Surrogate-model predictions

ML-estimated r2SCAN+rVV10 predicts that BaSnO3(110) on a CaO2(001) substrate has an ideal work of separation of 0.8 J m-2.
ML-estimated r2SCAN+rVV10 predicts that Pnma Ni3B(010) on Fm-3m CdF2(111) (remark: this method failed a lab check: work of separation) has an ideal work of separation of 1.3 J m-2.
ML-estimated r2SCAN+rVV10 gives Sn(110) on a hexagonal NbN(10-10) substrate an ideal work of separation of 1.1 J m-2.
ML-estimated r2SCAN+rVV10 predicts that Fm-3m Rh(100) on F-43m ZnS(110) (remark: this method failed a lab check: work of separation) has an ideal work of separation of 2.3 J m-2.
ML-estimated r2SCAN+rVV10 gives tetragonal BaTiO3(100) on a La4Ti3O12(10-14) substrate an ideal work of separation of 1.6 J m-2.
ML-estimated r2SCAN+rVV10 gives Na(110) bonded to TiSi2(111) (C49 type) (remark: this method has passed no lab check, and failed one on pairs that react) an ideal work of separation of 1.2 J m-2.
ML-estimated r2SCAN+rVV10 predicts that Zr5Te6(11-20) on a TiSi2(001) (Cmcm) substrate has an ideal work of separation of 1.8 J m-2.
ML-estimated r2SCAN+rVV10 predicts that I4/mmm Ba2HfS4(001) on I-42d SiO2(100) has an ideal work of separation of 1.7 J m-2.
ML-estimated r2SCAN+rVV10 predicts that KInTe2(110) on a KCuO2(010) substrate has an ideal work of separation of 0.4 J m-2.
ML-estimated r2SCAN+rVV10 predicts that Fddd TiSi2(111) on P-3m1 SrMg2Bi2(10-11) (remark: this method failed a lab check: work of separation) has an ideal work of separation of 1 J m-2.
ML-estimated r2SCAN+rVV10 gives HfC(100) on a MgSiAs2(110) substrate (remark: this method failed a lab check: work of separation) an ideal work of separation of 1.4 J m-2.
ML-estimated r2SCAN+rVV10 gives I4/mmm ZrH2(101) on P6/mmm AlB2(10-11) an ideal work of separation of 2.6 J m-2.